Estimates from a network trained on simulations for real and hypothetical materials:

At the ML-r2SCAN level, crystalline TaGaN2 deposited on amorphous HfO2, with 7 interfacial O atoms per nm² (remark: a learned potential made the glass; this method failed a lab check) shows an effective work function of 4.81 eV. At the ML-r2SCAN level, crystalline Hf3TiN4 deposited on amorphous Al2O3, with 2 interfacial O atoms per nm² (remark: a learned potential made the glass; this method failed a lab check) shows an effective work function of 3.73 eV. At the ML-r2SCAN+rVV10 level, monolayer HfSe2 on Re(0001) shows a unrelaxed work of separation of 1.24 J/m². According to ML-PBE0, Sr(N3)Te (space group No. 187) has a static permittivity of 8.5.